Estimates, from a fitted model

By comparison, the ML-estimated Debye temperature of SnHgSb2S6 is 158 kelvin.
By comparison, the ML-estimated Debye temperature of magnesium rhenium oxide (Mg2Re2O7) is 512 kelvin.
By comparison, the ML-estimated Debye temperature of BaTe3V (No. 9) is 117 kelvin.
By comparison, the ML-estimated Debye temperature of Cr3Te3Pb2I4Br3 is 180 kelvin.